Estimated by a model fitted to DFT

HfSiO4, diffusing Cu interstitials carrying total charge 0, zircon-type by ML-predicted HSE06 -> migration enthalpy 0.19 eV
wurtzite GaN, extra, interstitial cobalt atom beside a missing gallium atom by ML-HSE06 (remark: shallow levels aren't counted) -> transition level above valence band (+1/0) 1.1 eV
rutile GeO2 in P42/mnm, extra Ni atom between lattice sites in the first coordination shell of an interstitial C atom by surrogate HSE06 -> binding energy (positive if they attract) (C_i(0) + Ni_i(0) + e⁻ → C_i–Ni_i(-1)) 1.34 eV
beta-Ga2O3 in C2/m, monoclinic, defect pair of vanadium in an interstitial position and a Hf atom occupying a Ga lattice site by surrogate HSE06 -> binding energy Eb for Fermi level at the host's own trapped hole's level (isolated defects minus complex) -1.17 eV
In2O3, interstitial He atom, q = +2, bixbyite by ML-estimated r2SCAN -> migration enthalpy 1.1 eV
wurtzite AlN in P63mc, complex of Ca on the Al site and interstitial Cr by ML-predicted HSE06 -> binding energy (attraction positive) for Ca_Al(-1) + Cr_i(+2) → Ca_Al–Cr_i(+1) 1.6 eV
diamond cubic Si in Fd-3m, nearest-neighbor pair of N in place of one Si atom and Ag on the Si site by estimated HSE06 (remark: shallow levels aren't counted) -> +1/0 ionization level above the VBM 0.19 eV
m-HfO2, complex of Fe at a Hf site and an extra, interstitial O atom by estimated HSE06 (remark: shallow levels aren't counted) -> E(+1/0) − E_VBM 1.04 eV
bixbyite Y2O3, Si_Y-Zn_Y complex by ML-predicted HSE06 (remark: shallow levels aren't counted) -> ε(+2/+1) referenced to the valence band edge 0.86 eV
zircon-type ZrSiO4, B on Zr's site next to Ga on Si's site by ML-predicted HSE06 (remark: shallow levels aren't counted) -> (-1/-2) level measured from the valence band maximum 1.59 eV
hexagonal La2O3, one Cr atom in an interstitial position and one Sn atom in place of a host La atom side by side by surrogate HSE06 -> fixed-charge binding energy for Sn_La(+1) + Cr_i(+1) → Sn_La–Cr_i(+2) 0.53 eV
theta-Al2O3 in C2/m, complex of Fe at a site normally held by Al and a vacancy left by a missing Al atom at nearest-neighbour separation by ML-estimated HSE06 -> complex binding energy, Fe_Al(0) + v_Al(+1) → Fe_Al–v_Al(+1) 0.31 eV
wurtzite ZnO in P63mc, C_i-H_i complex by ML-HSE06 (remark: shallow levels aren't counted) -> position of the +3/+2 level above the VBM 0.49 eV
diamond, nearest-neighbour configuration of the P_C substitutional defect and an extra Cl atom between lattice sites by estimated HSE06 -> reaction energy gain for P_C(+1) + Cl_i(+1) → P_C–Cl_i(+2) -1.18 eV
cubic GaAs, extra Cl atom between lattice sites paired with a single Cu interstitial at nearest-neighbour distance by estimated HSE06 (remark: shallow levels aren't counted) -> ε(+2/0) above the valence band maximum 0.37 eV
LaAlO3 in R-3c, interstitial Ba diffusion, rhombohedral, charge +2 by ML-estimated r2SCAN -> migration barrier 1.75 eV